formula, symmetry, functional, remark, result
AlScAg₂O₄, P-3m1, ML-r2SCAN meta-GGA, -, hole mass 2.0 m_e
Pb(001)/B-type pentoxide-structured Ta₂O₅(110), -, ML-r2SCAN+rVV10, this method failed a lab check, work of separation 0.5 J/m²